Machine-learning estimates, not calculations

Compound; Functional; Remark; Work of separation W_sep [J/m^2]
film of cubic molybdenum(100) on tetragonal tin dioxide (100); surrogate r2SCAN+rVV10; this method failed a lab check: work of separation; 3.4
film of yttrium(0001) on strontium fluoride (111); surrogate r2SCAN+rVV10; this method failed a lab check: a work of adhesion's change between two substrates; 0.68
P-3m1 Co2AlSi2(11-20) on P63/mmc NbSe2(0001); surrogate r2SCAN+rVV10; -; 1.2
film of cubic copper(111) on cubic potassium tantalate (110); surrogate r2SCAN+rVV10; this method failed a lab check: work of separation; 0.94
film of CuAu(101) on nickel monosilicide (011); surrogate r2SCAN+rVV10; this method has passed no lab check, and failed one on pairs that react; 2.61
film of cubic Ti3AlN(100) on hexagonal molybdenum phosphide (10-10); surrogate r2SCAN+rVV10; -; 3.21
film of rhombohedral rubidium iodate (11-20) on tetragonal palladium sulfide (101); surrogate r2SCAN+rVV10; -; 0.83
film of cubic PdCu3(100) on rhombohedral barium hexafluorotitanate (10-10); surrogate r2SCAN+rVV10; this method failed a lab check: work of separation; 0.36
Fdd2 PtF4(110) on Fm-3m Ar(111); surrogate r2SCAN+rVV10; -; 0.13
film of ruthenium(0001) on S-terminated Ti2SC(0001); surrogate r2SCAN+rVV10; this method has passed no lab check, and failed one on pairs that react; 2.49
film of cubic barium oxide (100) on cubic rubidium hexachloroplatinate (110); surrogate r2SCAN+rVV10; -; 0.27
Pm-3n Nb3Au(100) on Fm-3m Rh(100); surrogate r2SCAN+rVV10; -; 5.57
film of cubic zirconium nitride (100) on cubic HoRh(110); surrogate r2SCAN+rVV10; -; 2.34
film of cubic lanthanum tristannide (111) on trigonal Ni2In3(0001); surrogate r2SCAN+rVV10; -; 1.56
film of cubic ZrRu(100) on tetragonal Ir3Si(001); surrogate r2SCAN+rVV10; -; 5.51
film of cubic NdCd(111) on cubic LuPd(110); surrogate r2SCAN+rVV10; -; 2.05
film of rhombohedral molybdenum disulfide (0001) on trigonal lanthanum oxysulfide (0001); surrogate r2SCAN+rVV10; -; 0.39
film of rhombohedral SrSn2As2(0001) on tetragonal CuAu(001); surrogate r2SCAN+rVV10; -; 1.5
Fm-3m CoSi2(110) on P-43m Cu3VS4(110); surrogate r2SCAN+rVV10; this method failed a lab check: work of separation; 1.34
Fm-3m La(111) on F-43m BN(110); surrogate r2SCAN+rVV10; this method failed a lab check: work of separation; 1.7
film of hexagonal nickel nitride (0001) on trigonal platinum ditelluride (0001); surrogate r2SCAN+rVV10; -; 2.06
film of trigonal CaMg2Sb2(0001) on hexagonal beryllium oxide (0001)A; surrogate r2SCAN+rVV10; -; 1.45
film of strontium(001) on divanadium carbide (110); surrogate r2SCAN+rVV10; this method has passed no lab check, and failed one on pairs that react; 2.01
film of tantalum nitride (11-20) (P-62m) on hexagonal SrCuAs(10-10); surrogate r2SCAN+rVV10; this method failed a lab check: work of separation; 1.17
film of cubic ScPd3(100) on rhombohedral calcium cyanamide (01-12); surrogate r2SCAN+rVV10; this method failed a lab check: work of separation; 1.02
film of cubic silver(111) on trigonal cadmium metaarsenate (10-11); surrogate r2SCAN+rVV10; this method failed a lab check: work of separation; 0.84
film of tetragonal tin dioxide (110) on tin selenide (010) (Cmcm); surrogate r2SCAN+rVV10; -; 0.8
film of cubic TbHg(110) on orthorhombic Ta5B6(010); surrogate r2SCAN+rVV10; -; 3.23
film of trigonal BaMg2Sb2(0001) on cubic thallium bromide (110); surrogate r2SCAN+rVV10; -; 0.6
film of hexagonal Ti2AlC(0001) on orthorhombic Pd3B(001); surrogate r2SCAN+rVV10; -; 4.39
film of orthorhombic scandium monogermanide (001) on tetragonal iron platinum (100); surrogate r2SCAN+rVV10; -; 3.64
film of cubic radium(110) on hexagonal aluminum nitride (11-20); surrogate r2SCAN+rVV10; this method failed a lab check: work of separation; 0.9